Predictions of a model fitted to DFT for materials that may not exist (not first-principles results)

At the ML-r²SCAN+rVV10 level, Ta(110) on WSi-ended W5Si3(110) (W5Si3 structure) (remark: this method failed a lab check) shows an ideal work of separation (W_sep) of 5.0 J/m^2. At the ML-r²SCAN+rVV10 level, amorphous Si₀.₆₂B₀.₂₂Zr₀.₁₆O₀.₉₁N₀.₆₆ (remark: a learned potential made the glass) shows a formation energy of -2.1 eV atom⁻¹. According to ML-r²SCAN, amorphous TiO₂–GeO₂–HfO₂ (59 mol% TiO₂, 35 mol% GeO₂, 6 mol% HfO₂) (remark: a learned potential made the glass) has a static relative permittivity of 17. At the ML-r²SCAN+rVV10 with HSE06 band edges level, P3121 Te(10-10) on Aea2 Si2CN4(100) shows a hole barrier from Te into Si₂CN₄ of 2.1 eV. According to ML-r²SCAN+U, Sr2NpPtO6 (P21/c) has an electron effective mass m* of 2.2 m₀. According to ML-r²SCAN, an amorphous SiO₂/HfO₂ gate stack with 75% Gd–25% Pm oxide dipole layer (remark: a learned potential made the glass; this method failed a lab check; the HfO2 is largely crystalline) has a V_t shift of -0.48 V. At the ML-r²SCAN level, tetragonal Sr₂ZnIn₈ (P4/mmm, tetragonal) shows a modulus of elasticity in shear of 18 GPa. According to ML-r²SCAN+rVV10 with HSE06 band edges, MgF₂ (100) covered by Rh (001) has an n-type Schottky barrier height of 3.2 eV. According to ML-r²SCAN+rVV10 with HSE06 band edges, the C2/m CoGe (100)/P4/nmm CaHCl (001) interface (remark: this method failed a lab check) has an n-type Schottky barrier height of 2.1 eV. At the ML-r²SCAN+rVV10 with HSE06 band edges level, the Pnma BaI₂ (001)/F4̄3m BP (110) interface, fit 3 shows a hole barrier from BaI₂ into BP of -0.9 eV. According to ML-r²SCAN+rVV10, the Sn (101)/1L-α-In₂Se₃ (octahedral In down) contact has an unrelaxed work of separation W_sep of 0.5 J/m^2. At the ML model of a learned potential level, amorphous MgO–SiO₂–Ta₂O₅–Al₂O₃ (57.8 mol% MgO, 35.3 mol% SiO₂, 3.7 mol% Ta₂O₅, 3.2 mol% Al₂O₃) shows a volumetric mass density of 3.3 g cm⁻³.